Estimated by a model fitted to DFT

We ran estimated hybrid DFT (HSE06) on a defect pair of a substitutional Fe impurity at the Al site and a substitutional B impurity at the Al site in α-aluminum(III) oxide (remark: shallow levels aren't counted) and found that its charge-state transition level (2+/+) referenced to the VBM is 0.6 eV.
We ran ML-DFT (r2SCAN) on diffusion of interstitial Nb in ordered zinc blende In₀.₅Ga₀.₅As (P-4m2) (q=+1) and found that its migration barrier is 0.9 eV.
When Cl on Ge's site next to interstitial Li in diamond-cubic Ge (Fd-3m) is calculated with ML-hybrid DFT (HSE06) (remark: shallow levels aren't counted), the charge-state transition level (2+/+) referenced to the VBM is 0.27 eV.
We ran surrogate hybrid DFT (HSE06) on a defect pair of a Li interstitial defect and a substitutional Si impurity at the Hf site in baddeleyite-type hafnium(IV) oxide and found that its binding energy of the complex for Si_Hf× + Liᵢ• ⇌ (Si_Hf–Liᵢ)• (positive if bound) is 0.9 eV.
When a defect pair of a substitutional S impurity at the As site and a substitutional Lu impurity at the Ga site in zinc blende gallium monoarsenide (F-43m) is calculated with estimated hybrid DFT (HSE06), the binding energy of the complex for Lu_Ga× + S_As• ⇌ (Lu_Ga–S_As)• (positive if bound) is 0.3 eV.
We ran estimated DFT (r2SCAN) on diffusion of interstitial Co in monoclinic zirconium(IV) oxide (P2₁/c) (q=+1) and found that its migration barrier is 2.88 eV.
We ran estimated hybrid DFT (HSE06) on a defect pair of a Na interstitial defect and a Si vacancy in low quartz (silicon(IV) oxide) and found that its binding energy of the complex for neutral defects (positive if bound) is 5.52 eV.
We ran ML-estimated hybrid DFT (HSE06) on a defect pair of a substitutional Ti impurity at the Hf site and a substitutional Ge impurity at the Hf site in ordered Hf₀.₅Zr₀.₅O₂ (Pc) (alloy with ordered site occupancy) and found that its binding energy of the complex for neutral defects (positive if bound) is 0.23 eV.
We ran ML-hybrid DFT (HSE06) on a defect pair of a N interstitial defect and substitutional B in diamond (carbon) and found that its binding energy of the complex for B_C′ + Nᵢ× ⇌ (B_C–Nᵢ)′ (positive if bound) is 0.28 eV.
When a defect pair of a substitutional Hf impurity at the Ga site and a substitutional Ca impurity at the Ga site in wurtzite gallium mononitride is calculated with surrogate hybrid DFT (HSE06), the binding energy of the complex for Ca_Ga× + Hf_Ga• ⇌ (Ca_Ga–Hf_Ga)• (positive if bound) is 0.24 eV.
When a defect pair of a substitutional Mg impurity at the La site and a substitutional C impurity at the O site in hexagonal lanthanum sesquioxide is calculated with surrogate hybrid DFT (HSE06), the binding energy of the complex for Fermi energy at mid-gap (positive if bound) is 2.01 eV.
We ran ML-predicted hybrid DFT (HSE06) on a defect pair of a substitutional Ta impurity at the Ti site and a substitutional P impurity at the Sr site in antiferrodistortive strontium titanium trioxide and found that its binding energy of the complex for P_Sr′ + Ta_Ti• ⇌ (P_Sr–Ta_Ti)× (positive if bound) is 0.17 eV.